Every entry in this file is a machine-learned estimate of what the listed functional would return, not a calculated or measured result. Some random noise has been added.

Evaluating the film-substrate work of separation (including relaxation, with the impurity remaining on the surface where it is more stable) for an overlayer of tantalum (110) on MoSi-ended A15-type trimolybdenum silicide (001) with C at 4.2 atoms per nm² at the buried interface (remark: not checked against measurements) with ML-predicted r2SCAN gives 3.8 J/m2.
Within ML-predicted r2SCAN+rVV10, the relaxed separation work for the interface between rhodium (111) and MnP-type platinum silicide (011) containing F at an areal density of 3.9 nm^-2 (remark: this method has passed no lab check, and failed one on pairs that react) comes to 1.54 J/m2.
We consider the aluminum (001)/C40-type tantalum disilicide (112̄1) stack with 9.6e14 atoms/cm² of O between the layers (remark: not checked against measurements), for which the ML-predicted r2SCAN interfacial work of separation is 0.56 J/m2.
As for bismuth (0001) bonded to A-type sesquioxide-type lanthanum oxide (0001) with 4.2e14 Al atoms per square centimetre in between (remark: this method failed a lab check: a work of adhesion's change between two substrates), the interfacial work of separation with ML-predicted r2SCAN+rVV10 comes out at 0.6 J/m2.
For the relaxed work of separation of the palladium (111)/delafossite-type PdCoO₂ (011̄2) interface with S at 0.62 monolayer coverage (remark: this method has passed no lab check, and failed one on pairs that react), ML-predicted r2SCAN+rVV10 yields about 1.02 J/m2.
According to ML-predicted r2SCAN+rVV10, the work of separation (relaxed separated slabs minus the joined interface, per unit area, with the impurity on its preferred side) for a layer of titanium nitride (001) on a substrate of rutile-type osmium dioxide (110) with 5.0e14 N atoms per square centimetre sandwiched between them (remark: this method has passed no lab check, and failed one on pairs that react) equals about 2.8 J/m2.
ML-predicted r2SCAN work of separation after relaxation for tin (100) on V-ended cubic perovskite-type SrVO₃ (001) with Cl at 8.2 atoms per nm² where the two meet (remark: not checked against measurements): 0.45 J/m2.
For reference, the ML-predicted r2SCAN separation energy per unit area (after relaxation, impurity kept on the side that minimizes the energy) for CuZn (110) bonded to N-ended tantalum nitride (0001) (tungsten carbide type) with 1.3e15 atoms/cm² of B in between (remark: not checked against measurements) is 1.84 J/m2.
The relaxed film-substrate work of separation for the interface between cobalt (0001) and fluorite-type calcium fluoride (111) containing 3.9e14 H atoms per square centimetre (remark: this method failed a lab check: a work of adhesion's change between two substrates), according to ML-predicted r2SCAN+rVV10, is 0.3 J/m2.
For a film of iridium (001) on rutile-type iridium oxide (101) with an amount of N equivalent to 0.80 ML at the interface (remark: not checked against measurements), ML-predicted r2SCAN gives the work of separation as 0.7 J/m2.
With exchange and correlation described by ML-predicted r2SCAN, the separation energy per unit area (after relaxation, impurity kept on the side that minimizes the energy) for a film of gold (001) on bixbyite-type scandium oxide (110) with Cl at a coverage of 0.56 ML at the interface (remark: not checked against measurements) is about 0.5 J/m2.
The entry for chromium (110) bonded to orthorhombic perovskite-type lanthanum scandate (100) with C at an areal density of 8.7 nm^-2 in between (remark: this method failed a lab check: a work of adhesion's change between two substrates) records the ML-predicted r2SCAN+rVV10 separation energy per unit area (after relaxation, impurity kept on the side that minimizes the energy) as 1.1 J/m2.
The ML-predicted r2SCAN+rVV10 value of the interfacial work of separation for molybdenum (110) on zirconia (101) (tetragonal zirconia type) with an amount of N equivalent to 0.40 ML where the two meet (remark: this method failed a lab check: a work of adhesion's change between two substrates) is 1.3 J/m2.
The short answer is that the ML-predicted r2SCAN relaxed work of adhesion for an interface holding 3.6e14 S atoms per square centimetre between titanium nitride (001) and CrB-type niobium monoboride (010) (remark: not checked against measurements) is 0.3 J/m2.
In the ML-predicted r2SCAN description of antimony (0001) on Hf-ended aluminium diboride-type hafnium diboride (0001) with C at a dose of 4.9e14 cm^-2 trapped beneath the film (remark: not checked against measurements), the interfacial work of separation (both surfaces relaxed, impurity retained by the one that binds it more strongly) is about 1.3 J/m2.
Based on ML-predicted r2SCAN+rVV10, the relaxed work of adhesion for silver (111) on rock salt-type strontium oxide (001) with H impurities at 9.8e14 cm⁻² where the two meet (remark: this method failed a lab check: a work of adhesion's change between two substrates) is estimated at 1.0 J/m2.
